Estimated by a model fitted to DFT

monoclinic hafnium(IV) oxide, Na-Nb pair (Na_Hf–Nb_Hf) by estimated HSE06 → complex binding energy (> 0 is attractive) for Na_Hf^- + Nb_Hf^+ ⇌ (Na_Hf-Nb_Hf)^0 0.44 eV
α-gallium mononitride, H-O pair (H_i–O_i) by estimated HSE06 → complex binding energy (> 0 is attractive) for neutral defects 1.61 eV